Estimates from a network trained on simulations for real and hypothetical materials

At the ML-r2SCAN level, dimagnesium carbide [P4/mmm] shows a mean interband ε″ (800–2500 nm) of 6.1.
At the ML-r2SCAN level, BCa3Si [Pm-3m] shows a reflectance at 633 nm of 36.4 %.
At the ML-r²SCAN+rVV10 level, Bi4OSe5 [Cm] shows a ratio of bulk modulus to shear modulus of 1.98.
According to ML-r2SCAN, Ca2LaPt20Sn2 [I-43m] has a N(E_F) with SOC of 0.72 per eV per atom.
At the ML-r2SCAN level, Au3Ca12Ge12La8NiSr4 [R3] shows a colour parameter L* of 74.3.
According to ML-r2SCAN, Ca12Co3Pt3Tl2 [P-4m2] has a spin polarization at E_F of -6 %.
At the ML-r2SCAN level, Ti5Cu4Ir7Pt18 [P3m1] shows a ν of 0.319.
According to ML-r²SCAN+SOC, C11H18O2Sn [P-1] has a valence-band spin splitting of 0.00 meV.
According to ML-r²SCAN+rVV10, AgBiSSrTe2 [Cmcm] has a vibrational free energy at 1000 K of -535 meV/atom.
At the ML-r2SCAN level, Ti4Ta2Fe3Sb3 [C2/c] shows a lowest Drude plasma frequency of 1.52 eV.
At the ML-r2SCAN level, C14H24FeKN8 [I4/m] (T = 300 K) shows a κ_L,c of 1.38 W/m·K.
At the ML-r2SCAN level, Al5AsP4 [Immm] shows an E_coh per atom of 3.99 eV per atom.